However they are worded, all statements below give machine-learned estimates of the named method's results, not calculations or measurements. Some random noise has been added.

The ML-HSE06 functional places the pair dissociation energy (energy needed to split the neutral pair into isolated neutral defects) for a pair of adjacent defects in Si (Fd-3m) comprising Pd at a site normally held by Si and Ca at a site normally held by Si at 1.85 eV.
Turning to a single Hf atom replacing Si directly beside the Re_Si substitutional defect in silicon, the ML-HSE06 pair binding strength (energy by which the neutral pair lies below its separate neutral constituents) amounts to 1.92 eV.
Q: What is the ML-HSE06 pair stabilization energy (energy saved by combining two neutral defects into a neutral complex) for Ba at a site normally held by Ge paired with the N_i defect at nearest-neighbour distance in SiGe (F-43m)? A: 2.5 eV.
The capture energy (drop in energy on adding one neutral interstitial to the neutral cluster) for the Co_i defect held at a vacancy decorated with four In on adjacent substitutional sites in Ge (Fd-3m), according to ML-HSE06, is 1.6 eV.
If you need the sequential binding energy (energy with which the preformed neutral cluster holds one further neutral interstitial) for the Au interstitial bound to a cluster of one Te substituted next to a vacancy in silicon, ML-HSE06 gives 5.1 eV.
System: the vacancy-dopant cluster Te2Mg2V in Si (remark: all defects neutral); functional: ML-HSE06; total binding energy: 8.97 eV.
This section concerns the 1NN complex of one Ag atom in an interstitial position with the As-on-Si substitution in silicon, whose pair dissociation energy (energy needed to split the neutral pair into isolated neutral defects) in ML-HSE06 is -0.2 eV.
Result for Si containing vanadium at an interstitial site attached to a complex of one vacancy and two Zn on adjoining lattice sites (remark: all defects neutral), ML-HSE06 level, stepwise interstitial binding energy: about 2.0 eV.
Density functional theory with ML-HSE06 puts the attachment energy (one extra neutral interstitial joining a neutral cluster, positive if bound) for Au at an interstitial site added to a complex of one vacancy and three Al on adjoining lattice sites in silicon at 4.6 eV.
